Within ML-DFT (r2SCAN), the (160) surface of Ca2GeSiN4 in Pmc21 is found to have a surface energy σ of 1.26 J m-2.